Sr2Pd6InGe (C2/m, monoclinic) was studied in ML-r2SCAN, where its energy of formation equals -0.61 eV/atom.
Within ML-r2SCAN, Ba3AuO4 (Pmma, orthorhombic) is found to have an energy of formation of -2.21 eV/atom.
Within ML-r2SCAN, TaNb2Li (I4/mmm, tetragonal) is found to have an energy of formation of 0.15 eV/atom.
Rb10Ir3RuC5O15 (C2221, orthorhombic) was studied in ML-r2SCAN, where its energy of formation equals -1.47 eV/atom.
Within ML-r2SCAN, Fe3Co6Cu2Ge7 (P3m1, trigonal) is found to have an energy of formation of 0.00 eV/atom.
Sc3WN5 (C2/m) was studied in ML-r2SCAN, where its energy of formation equals -1.55 eV/atom.
ThFe3Ir2 (P6/mmm, hexagonal) was studied in ML-r2SCAN, where its energy of formation equals -0.33 eV/atom.
Zr7W16SbO64 (R3) was studied in ML-r2SCAN, where its energy of formation equals -2.61 eV/atom.
Within ML-r2SCAN, LaRu6As8 (R-3, rhombohedral) is found to have an energy of formation of -0.53 eV/atom.
Within ML-r2SCAN, Cs5Ge3 (Amm2, orthorhombic) is found to have an energy of formation of -0.19 eV/atom.
Within ML-r2SCAN, TiSnO3 (R3m, rhombohedral) is found to have an energy of formation of -2.46 eV/atom.
Within ML-r2SCAN, CsScSiS4 (P21, monoclinic) is found to have an energy of formation of -1.56 eV/atom.